Approximate values: calculated results with some random noise added.

For the partition energy (inside Al0.5Ga0.5As less inside GaAs) of Zn in place of Al or Ga at the interface of Al0.5Ga0.5As on GaAs(001) (1.56×10¹⁴ per cm²), approximate DFT-r2SCAN yields 0.13 eV.
For the binding energy (positive if they attract) (C_O(+1) + K_i(+1) → C_O–K_i(+2)) of the C$_{O}$–K$_{i}$ pair in quartz (silicon(IV) oxide) (P3$_2$21) (remark: C_O–K_i(+2) may not be converged), approximate DFT-r2SCAN yields about 0.26 eV.
For the lowest energy found relative to the nearest pair (charge +2, 4.52 Å apart) for the Sn$_{Hf}$–V$_{O}$ pair in monoclinic hafnium(IV) oxide (P2$_1$/c), the approximate DFT-r2SCAN value is 0.62 eV.
Using approximate DFT-r2SCAN, we find that the energy relative to the main interface site (in place of Si, in the fifth atomic layer of Si) for Ga in place of Ge or Si at the interface of Ge on Si(110) (1.59×10¹⁴ per cm²) is about 0.5 eV.
Applied to the Ge$_{0.125}$Si$_{0.875}$/Si heterojunction, (001) orientation, at the in-plane lattice constant of Si$_{0.875}$Ge$_{0.125}$, approximate HSE06+SOC gives the hole barrier from the first layer into the second as -0.1 eV.
If approximate HSE06+SOC is used for the Ga$_{0.625}$Al$_{0.375}$Sb/Ga$_{0.25}$In$_{0.75}$As heterojunction, (001) orientation, at the in-plane lattice constant of In$_{0.6875}$Ga$_{0.3125}$As, the resulting electron barrier from the first layer into the second is about -0.98 eV.
Evaluating the upper bound on the migration barrier (in all three dimensions) for the fluorine–vacancy pair moving on the oxygen sublattice in hexagonal lanthanum sesquioxide (+1 charge state) (remark: At the highest saddle the closed shell isn't the lowest electronic state; In r2SCAN a state with 2 unpaired electrons is lower at the lowest form or the saddle, and no path was calculated in it) with approximate DFT-r2SCAN gives about 2.32 eV.
As for Ar migration by the interstitial mechanism in ZnO (P63mc, wurtzite, charge 0), the upper bound on the migration barrier (in all three dimensions) with approximate DFT-r2SCAN comes out at 0.7 eV.
With the approximate DFT-r2SCAN functional, the migration barrier (along [0 0 1]) for tantalum hopping between interstitial positions in ordered ferroelectric Hf$_{0.5}$Zr$_{0.5}$O$_2$ (+2 charge state, unpaired electrons: 1) works out to 2.43 eV.
Evaluating the upper bound on the migration barrier (in all three dimensions) for tin hopping between interstitial positions in AlN (aluminium nitride) (+4 charge state) (remark: r2SCAN's barrier changed by -0.40 eV from the smaller supercell to the larger, so it may not be converged in the cell's size; In r2SCAN a form with the displaced host atom further from the guest, or the host further rearranged, lies up to 0.5 eV below the lowest compact form) with approximate DFT-r2SCAN gives 3.1 eV.
